N3Rh5 in Cmmm
functional: ML-r²SCAN
Drude plasma frequency: 4.95 eV

CaSi9Sb4Pd7 in C2/m
functional: ML-r²SCAN
Drude plasma frequency: 2.98 eV

Ba2Ag3P4 in Ibam
functional: ML-r²SCAN
Drude plasma frequency: 2.65 eV

Au4Zn2Sn in Pc
functional: ML-r²SCAN
Drude plasma frequency: 5.80 eV

hafnium molybdenum silver carbide Hf2MoAgC in P4/mmm
functional: ML-r²SCAN
Drude plasma frequency: 3.96 eV

intermetallic YMg2Au4Zn in Fmmm
functional: ML-r²SCAN
Drude plasma frequency: 5.74 eV

Ca2Eu3Al3Cu3Pd6 in P3m1
functional: ML-r²SCAN
Drude plasma frequency: 3.39 eV

CaGa2 in Imma
functional: ML-r²SCAN
Drude plasma frequency: 3.31 eV

intermetallic Pt2Ca4AuSn3 in P-4m2
functional: ML-r²SCAN
Drude plasma frequency: 3.71 eV

Sr3Co2Sn4 in C2/m
functional: ML-r²SCAN
Drude plasma frequency: 1.75 eV

Pd2ZrIn in P63/mmc
functional: ML-r²SCAN
Drude plasma frequency: 4.29 eV

Ca2Zn4SnGe3 in P-4m2
functional: ML-r²SCAN
Drude plasma frequency: 4.74 eV

nickel carbide Ni2C in Cmcm
functional: ML-r²SCAN
Drude plasma frequency: 4.21 eV

Ca2RuAl3 in P63/mmc
functional: ML-r²SCAN
Drude plasma frequency: 3.24 eV

Sc3TlBi3BO8 in Fmm2
functional: ML-r2SCAN+rVV10
Drude plasma frequency: 3.51 eV

intermetallic Sc3Mo2Ga in P4/mmm
functional: ML-r²SCAN
Drude plasma frequency: 4.24 eV